Machine-learning estimates, not calculations

Formula	Space group	System	Theory	Remark	Result
2H-WSe2	P63/mmc	As on Se's site next to interstitial Ni	ML-DFT-HSE06	shallow levels aren't counted	transition level above valence band (+1/0) 0.11 eV
rutile tin dioxide	P4_2/mnm	La(Sn)-Ta(Sn) pair	ML-predicted DFT-HSE06	shallow levels aren't counted	transition level above valence band (+2/+1) 0.02 eV